Predictions of a model fitted to DFT for real and hypothetical materials (not calculations):

HoIr2Ga2 (P4/nmm), neutral Ho-site vacancy, Ho-rich
functional: ML-r2SCAN
ΔEf: 4.60 eV

Y6Sn3Te14 (P3), neutral Sn-site vacancy, Sn-rich
functional: ML-r2SCAN
ΔEf: 0.67 eV